Formula, Space group, Functional, Refractive index at 589 nm
LaRb2Te4Y, C2, ML-r2SCAN+rVV10 shifted to the HSE06 gap, 2.70
C8H6Ti3CrO, P-1, ML-r2SCAN+rVV10 shifted to the HSE06 gap, 2.98